This document contains no calculations or measurements, only machine-learned estimates of what each named method would give. Some random noise has been added.

For a single AsSe3V defect in Ge (remark: all defects neutral), the cumulative binding energy expected from estimated HSE06 is 8.0 eV.
Property: relaxed work of adhesion; system: anti-anatase-type Mo2N(001) covered first with 9.7e14 Si atoms per square centimetre and then with Ag(001) (remark: not checked against measurements); estimated r2SCAN value: about 1.38 J/m2.
With estimated r2SCAN, the dopant segregation energy (positive if the dopant prefers the semiconductor interior to every interface site) for an extra O atom between lattice sites where Pt meets Ge(110) (remark: an idealized interface) is -0.8 eV.
At the estimated HSE06 level, the association energy (energy released on pairing, with all species neutral) for the Nb interstitial and the Hf-on-Zr substitution on neighbouring sites in monoclinic ZrO2 is 0.7 eV.
Result for Si containing a single Ni interstitial attached to a complex of one vacancy and one In on adjoining lattice sites, estimated HSE06 level, attachment energy (one extra neutral interstitial joining a neutral cluster, positive if bound): about 2.7 eV.
In estimated HSE06, the complex binding energy (sum of the two neutral formation energies minus that of the neutral pair) associated with Cl substituting for O in the first coordination shell of a single Ni interstitial in In2O3 is -0.62 eV.
[estimated r2SCAN+rVV10] The relaxed work of separation (impurity left on the energetically preferred surface) for the In(101)/rock salt-type LiF(110) boundary decorated with 0.71 ML of C (remark: this method failed a lab check: a work of adhesion's change between two substrates) is about 0.5 J/m².
The value we adopt for the estimated r2SCAN relaxed separation work (lower of the values for leaving the impurity on the film or on the substrate) of the Ag(001)-on-tetragonal zirconia-type ZrO2(101) interface carrying 2.9e14 B atoms per square centimetre (remark: not checked against measurements) is 0.5 J/m².
Within estimated r2SCAN, the segregation energy (final minus initial energy as the dopant leaves the semiconductor interior for the best interface site) for an interface between Ti5Ge3 (Mn5Si3 type) and Ge(001) containing one Co atom in an interstitial position (remark: an idealized interface) comes to -2.74 eV.
The value we adopt for the estimated r2SCAN segregation energy per atom (most stable interface position minus a position inside the semiconductor) of Te on the Ge sublattice at the interface between Cr and Ge(001) (remark: an idealized interface) is about -2.6 eV.
As for a vacancy on the Ge sublattice immediately neighbouring a single Ag interstitial in SiGe, ordered as zinc blende (the real alloy is random), the binding energy (separated minus paired, all defects neutral) with estimated HSE06 comes out at about 3.4 eV.
